Neither calculated nor measured, every value below is a machine-learned model's estimate of what the named method would find. Some random noise has been added.

The ML-estimated r2SCAN value of the bulk-to-interface transfer energy (dopant energy at the best interface site minus that in the semiconductor) for the ScRu (relaxed from COD 1523180)/Si(111) heterointerface hosting a single Al interstitial (remark: an idealized interface) is about -2.2 eV.
As for substitutional Mg at the interface that Si(001) forms with Ti (hcp) (remark: an idealized interface), the energy of segregation (dopant at the optimal interface site minus dopant in the semiconductor) with ML-estimated r2SCAN comes out at -3.1 eV.
ML-estimated r2SCAN predicts the interface segregation energy (referenced to the dopant inside the semiconductor, negative if the best interface site attracts it) for an interstitial Zn atom at the interface of Si(001) with an overlayer of Nb (bcc) (remark: an idealized interface) to be -2.27 eV.
System: Ni at an interstitial site at the Zr (hcp)/Si(111) interface (remark: an idealized interface); functional: ML-estimated r2SCAN; best-site segregation energy: about -2.1 eV.
Question: For an extra Fe atom between lattice sites sitting between the YZn film and the Si(110) surface (remark: an idealized interface), what is the dopant segregation energy (best interface site relative to the semiconductor interior, negative if the interface is preferred) in ML-estimated r2SCAN? Answer: about -2.27 eV.
The ML-estimated r2SCAN functional places the segregation energy for P on a host lattice site at the Ge(111) face beneath a layer of Hf3Si2 (remark: an idealized interface) at about -1.9 eV.
At the ML-estimated r2SCAN level, the bulk-to-interface transfer energy (dopant energy at the best interface site minus that in the semiconductor) for the Zn-on-Si substitution at the interface of V2B3 on Si(001) (remark: an idealized interface) is -2.20 eV.
Applied to one O atom in an interstitial position at the plane of contact between Ca5Ge3 and Si(110) (remark: an idealized interface), ML-estimated r2SCAN gives the minimum segregation energy (interface minus semiconductor interior, at the most favourable site) as -1.93 eV.
ML-estimated r2SCAN | Nb at an interstitial site at the interface that SiGe(001) forms with Re (remark: an idealized interface) | interface segregation energy | -2.1 eV
For one Ta atom in an interstitial position at the Si(001) face beneath a layer of amorphous Ga0.9Al0.1O1.5 (remark: an idealized interface; a learned potential made the glass), we find the ML-estimated r2SCAN interfacial segregation energy to be -3.9 eV.
The predicted energy of segregation (dopant at the optimal interface site minus dopant in the semiconductor) for Sb at a site normally held by Si at the interface of amorphous CaO on Si(001) (remark: an idealized interface; a learned potential made the glass), using ML-estimated r2SCAN, is -0.10 eV.
Q: What is the ML-estimated r2SCAN interfacial segregation energy (energy at the preferred interface site, taking the semiconductor interior as zero) for a single Bi atom replacing Si in the interfacial region of LaRh2 (relaxed from COD 1539384)/SiGe(001) (remark: an idealized interface)? A: about -2.1 eV.
We consider interstitial Ag at the Si(001) face beneath a layer of HfRh (remark: an idealized interface), for which the ML-estimated r2SCAN interfacial dopant segregation energy is -2.17 eV.
ML-estimated r2SCAN predicts the solute segregation energy (energy with the dopant at its preferred interface site less that with it in the semiconductor) for C on a host lattice site at the interface between Os and Ge(001) (remark: an idealized interface) to be -1.5 eV.
Evaluating the bulk-to-interface segregation energy for one O atom in an interstitial position in the interfacial region of TaC (rock salt)/Si(110) (remark: an idealized interface) with ML-estimated r2SCAN gives -0.58 eV.
If you need the bulk-to-interface transfer energy (dopant energy at the best interface site minus that in the semiconductor) for an extra vanadium atom between lattice sites at the SiGe(110) face beneath a layer of RhGe (remark: an idealized interface), ML-estimated r2SCAN gives about -1.5 eV.
Based on ML-estimated r2SCAN, the dopant segregation energy (positive if the dopant prefers the semiconductor interior to every interface site) for the Mo3Si/Si(111) heterointerface hosting a single C interstitial (remark: an idealized interface) is estimated at -1.32 eV.
